Q: What does an ML model of a dielectric-dependent hybrid + spin-orbit coupling give for a β-Ga2O3/β-AlGaO3 heterostructure grown on β-Al0.25Ga1.75O3(001) (remark: this method failed a lab check)?
A: The hole barrier from the first layer into the second is 0.1 eV.